* CsCdBr3 (Pnma): ML-HSE06 hybrid DFT estimated band gap in the presence of spin-orbit coupling 3.92 eV